Compound, Symmetry, Method, Fermi velocity vF (rms) [×10⁵ m/s]
V4Ru4Rh5 intermetallic, I4/m, ML-r2SCAN meta-GGA, 2.8
Y6CoRh2, P-62m, ML-r²SCAN+rVV10, 2.2
ZnRu6Ir6 intermetallic, C2, ML-r²SCAN+rVV10, 3.6
Ta3Te3Ir2, Immm, ML-r2SCAN meta-GGA, 3.2
Hf2PtGa2 intermetallic, C2/m, ML-r2SCAN meta-GGA, 4.1
rhodium zinc silicide Rh2ZnSi2, I4/mmm, ML-r2SCAN meta-GGA, 6.8
Fe3Cu7Ag2 intermetallic, R-3m, ML-r2SCAN meta-GGA, 5.4
lutetium germanide Lu2Ge, Pnma, ML-r2SCAN meta-GGA, 2.7
BaCaPd2Ag4 intermetallic, Amm2, ML-r2SCAN meta-GGA, 6.6
Ba6SrCa7Sn12 intermetallic, P4/mmm, ML-r2SCAN meta-GGA, 5.2
Sc4Ge2O, I4/mmm, ML-r2SCAN meta-GGA, 2.7
Hf3V8Mo intermetallic, P3m1, ML-r2SCAN meta-GGA, 1.5
Tm3Sc3CoIn2 intermetallic, P-62m, ML-r2SCAN meta-GGA, 3.1
N2CoAl, Fm-3m, ML-r2SCAN meta-GGA, 3.3
MgRu2Sn, P4/mmm, ML-r2SCAN meta-GGA, 5.3
SrYPd2Ga4 intermetallic, Amm2, ML-r2SCAN meta-GGA, 5.5
Zr3Sc18Mn6CoIrPt3, Cmmm, ML-r2SCAN meta-GGA, 1.8
Fe2Ni4Pd15Pt3 intermetallic, Immm, ML-r2SCAN meta-GGA, 3.7
Sc2VAu6, P-1, ML-r2SCAN meta-GGA, 3.6
Sr5InMn2 intermetallic, I4/mcm, ML-r2SCAN meta-GGA, 2.3
Sc3IrBi intermetallic, C2/m, ML-r2SCAN meta-GGA, 2.3
Ca3InZn2 intermetallic, P4/mmm, ML-r2SCAN meta-GGA, 8
La4IrZr3, Pmm2, ML-r2SCAN meta-GGA, 2.7
Hf2Nb3Cr intermetallic, R-3m, ML-r2SCAN meta-GGA, 2.5
Sc3HfAl8 intermetallic, R3m, ML-r2SCAN meta-GGA, 3.9
La5Ag3Ir2Au14 intermetallic, I4/mcm, ML-r2SCAN meta-GGA, 4.4
MgNi9Ga2 intermetallic, P4/mmm, ML-r2SCAN meta-GGA, 3.6
MgS3Al12, P4/mmm, ML-r2SCAN meta-GGA, 9
ScRh4Al3, P4/mmm, ML-r2SCAN meta-GGA, 6.0
Ca8SiBiAu2Se4, P3m1, ML-r²SCAN+rVV10, 3.6
YScSi2Ge2Ru4, Cm, ML-r2SCAN meta-GGA, 4.0
Zr12Co6Bi intermetallic, Im-3, ML-r2SCAN meta-GGA, 1.8